InNbF8 (P-1)
functional: ML-r2SCAN shifted to the HSE06 gap
optical absorption coefficient for vertical transitions at a wavelength of 589 nm: 0.0 per μm

Mo2(PO4)Cl (P-1)
functional: ML-r2SCAN+U shifted to the HSE06 gap
optical absorption coefficient for vertical transitions at a wavelength of 589 nm: 0.0 per μm

NaCr₂CoO₈ (C2/m)
functional: ML-r2SCAN shifted to the HSE06 gap
optical absorption coefficient for vertical transitions at a wavelength of 589 nm: 0.0 per μm

GdPoCl (P4/nmm)
functional: ML-r2SCAN+rVV10 shifted to the HSE06 gap
optical absorption coefficient for vertical transitions at a wavelength of 589 nm: 9.6 per μm

BiZnO₂Cl (P2₁/m)
functional: ML-r2SCAN+rVV10 shifted to the HSE06 gap
optical absorption coefficient for vertical transitions at a wavelength of 589 nm: 0.0 per μm

CsKCoBr₄ (P2₁/m)
functional: ML-r2SCAN+U+rVV10 shifted to the HSE06 gap
optical absorption coefficient for vertical transitions at a wavelength of 589 nm: 0.0 per μm

Co₂IS (I4̄2d)
functional: ML-r2SCAN shifted to the HSE06 gap
optical absorption coefficient for vertical transitions at a wavelength of 589 nm: 9.3 per μm

KCeZnTe3 (Cmcm)
functional: ML-r2SCAN+rVV10 shifted to the HSE06 gap
optical absorption coefficient for vertical transitions at a wavelength of 589 nm: 0.0 per μm